Surrogate-model predictions (not first-principles results):

P2NbPd8 [C2/m] was studied in ML-DFT-r2SCAN, where its plasma frequency equals 3.02 eV.

CsMgSeO3·2H2O [Cm] was studied in ML-DFT-r2SCAN, where its static dielectric constant equals 6.40.

LiBaB9O15 [R3c] was studied in ML-DFT-HSE06, where its predicted band gap equals 7.49 eV.

Sr8Fe3As8Pd3 [I4mm] was studied in ML-DFT-r2SCAN, where its phonon-limited resistivity at 300 K equals 103 μΩ cm.